Rough figures, taken from calculations and perturbed at random

Formula & System & Functional & Binding energy in the neutral charge state [eV] \\
\hline
polar orthorhombic HfO2 & first-neighbour pair formed by interstitial O and a single Ti atom replacing Hf & approximate HSE06 & 0.15 \\